Estimated by a model fitted to DFT

## SiSe2 (110) [Ibam] deposited on NaYS2 (10-14) [R-3m]
surrogate r2SCAN+rVV10 results
ideal work of separation (W_sep): 0.24 J m⁻²

## FeNi3 (100) [Pm-3m] deposited on CuAu (110) [P4/mmm]
surrogate r2SCAN+rVV10 results
ideal work of separation (W_sep): 3.47 J m⁻²

## YNiSb (100) [F-43m] deposited on MgRh2O4 (100) [Fd-3m]
surrogate r2SCAN+rVV10 results
ideal work of separation (W_sep): 3.97 J m⁻²

## TiSi2 (001) [Fddd] deposited on PbO (100) [Pbcm]
surrogate r2SCAN+rVV10 results
remark: this method failed a lab check: work of separation
ideal work of separation (W_sep): 0.58 J m⁻²

## MgAu (100) [Pm-3m] deposited on BaPd (010) [Cmcm]
surrogate r2SCAN+rVV10 results
ideal work of separation (W_sep): 1.59 J m⁻²

## In (110) [I4/mmm] deposited on AlNbO4 (001) [C2/m]
surrogate r2SCAN+rVV10 results
remark: this method failed a lab check: work of separation
ideal work of separation (W_sep): 0.32 J m⁻²

## P4/mbm Hf3Si2(111) on P4/mmm K2PtCl4(111)
surrogate r2SCAN+rVV10 results
remark: this method failed a lab check: work of separation
ideal work of separation (W_sep): 2.43 J m⁻²

## VN (100) [Fm-3m] deposited on NaCl (100) [Fm-3m]
surrogate r2SCAN+rVV10 results
remark: this method failed a lab check: work of separation
ideal work of separation (W_sep): 0.37 J m⁻²

## Mo2GaC (0001) [P6_3/mmc] deposited on YSi2 (001) [I4_1/amd]
surrogate r2SCAN+rVV10 results
ideal work of separation (W_sep): 4.27 J m⁻²

## film of W (110) on SrSnO3 (001)
surrogate r2SCAN+rVV10 results
remark: this method failed a lab check: a work of adhesion's change between two substrates
separation work: 3.22 J m⁻²

## ThN (100) [Fm-3m] deposited on Fe4N (100) [Pm-3m]
surrogate r2SCAN+rVV10 results
ideal work of separation (W_sep): 3.26 J m⁻²

## Ag2F (10-10) [P-3m1] deposited on AuSn4 (010) [Ccce]
surrogate r2SCAN+rVV10 results
ideal work of separation (W_sep): 1.09 J m⁻²

## RuAl (111) [Pm-3m] deposited on Al2O3 (0001) [R-3c]
surrogate r2SCAN+rVV10 results
remark: this method failed a lab check: work of separation
ideal work of separation (W_sep): 1.7 J m⁻²

## TiTc (110) [Pm-3m] deposited on NbN (10-12) [P-6m2]
surrogate r2SCAN+rVV10 results
ideal work of separation (W_sep): 4.37 J m⁻²

## Fm-3m SrO(100) on P42/nmc ZrO2(001)
surrogate r2SCAN+rVV10 results
ideal work of separation (W_sep): 0.95 J m⁻²

## Cu2GeTe3 (121) [Imm2] deposited on Cr2O3 (01-12) [R-3c]
surrogate r2SCAN+rVV10 results
remark: this method failed a lab check: work of separation
ideal work of separation (W_sep): 0.94 J m⁻²

## P213 ZrOS(100) on F-43m GaAs(110)
surrogate r2SCAN+rVV10 results
ideal work of separation (W_sep): 0.94 J m⁻²

## NdSe (100) [Fm-3m] deposited on WN (0001) [P-6m2]
surrogate r2SCAN+rVV10 results
ideal work of separation (W_sep): 3.45 J m⁻²

## C (0001) [P6_3/mmc] deposited on CuAl (10-1) [C2/m]
surrogate r2SCAN+rVV10 results
ideal work of separation (W_sep): 0.37 J m⁻²

## Ge (100) [Fd-3m] deposited on YSF (10-10) [P6_3/mmc]
surrogate r2SCAN+rVV10 results
ideal work of separation (W_sep): 0.66 J m⁻²

## Ag(111) on YSi(010) (CrB structure)
surrogate r2SCAN+rVV10 results
remark: this method has passed no lab check, and failed one on pairs that react
separation work: 1.82 J m⁻²

## Sr2Nb2O7 (010) [Cmc2_1] deposited on ZnGa2O4 (100) [Fd-3m]
surrogate r2SCAN+rVV10 results
ideal work of separation (W_sep): 0.85 J m⁻²

## TiO (20-1) [C2/m] deposited on Al (100) [Fm-3m]
surrogate r2SCAN+rVV10 results
ideal work of separation (W_sep): 1.89 J m⁻²

## LiPd (10-11) [P-6m2] deposited on YSi2 (10-11) [P6/mmm]
surrogate r2SCAN+rVV10 results
ideal work of separation (W_sep): 2.18 J m⁻²